Estimated by a model fitted to DFT

Within estimated r2SCAN+rVV10, L12 ScRh3(110)/C15 YRh2(110) is found to have a work of separation of 4.6 J/m². Within estimated r2SCAN+rVV10, fcc Cu(111)/cubic ZrIr3(110) is found to have a work of separation of 3.9 J/m². Within estimated r2SCAN+rVV10, InSe(0001) [P6_3/mmc]/tetragonal KN3(100) is found to have a work of separation of 0.2 J/m². Fd-3m YIr2(111) on Pnma Ca2Ge(001) was studied in estimated r2SCAN+rVV10 (remark: this method failed a lab check: work of separation), where its work of separation equals 2.3 J/m². Within estimated r2SCAN+rVV10, foordite SnNb2O6(100)/orthorhombic InGaN2(010) [wurtzite (10-10)] is found to have a work of separation of 1 J/m². cubic GeTe(100)/sulvanite-type Cu3TaTe4(100) was studied in estimated r2SCAN+rVV10, where its work of separation equals 0.7 J/m². rhombohedral Al2O3(0001)/hexagonal SrCuAs(0001) was studied in estimated r2SCAN+rVV10, where its work of separation equals 1.4 J/m². Ibam V6Si5(110) on R-3m PdCoO2(0001) was studied in estimated r2SCAN+rVV10, where its work of separation equals 5.2 J/m². cubic BaMoO3(100)/hexagonal LaSeF(10-10) was studied in estimated r2SCAN+rVV10 (remark: this method failed a lab check: work of separation), where its work of separation equals 1 J/m². fcc Cu(110)/monoclinic Ir4Si5(10-1) was studied in estimated r2SCAN+rVV10, where its work of separation equals 3.2 J/m². Within estimated r2SCAN+rVV10, orthorhombic CsCuO(110)/orthorhombic RuSb2(010) is found to have a work of separation of 0.5 J/m². rhombohedral MgPdF6(01-12)/rhombohedral Ga2O3(01-12) was studied in estimated r2SCAN+rVV10, where its work of separation equals 0.8 J/m². Within estimated r2SCAN+rVV10, Fm-3m PmPo(100) on F-43m ScPdSb(110) (remark: this method failed a lab check: work of separation) is found to have a work of separation of 1.3 J/m². Within estimated r2SCAN+rVV10, cubic Li2Se(110)/tetragonal AgLaOS(102) is found to have a work of separation of 0.8 J/m². Within estimated r2SCAN+rVV10, P21/c LaTaO4(100) on Fd-3m MgAl2O4(110) is found to have a work of separation of 1.6 J/m². Within estimated r2SCAN+rVV10, orthorhombic Mo2C(010)/tetragonal KrF2(101) (remark: this method failed a lab check: work of separation) is found to have a work of separation of 5.2 J/m².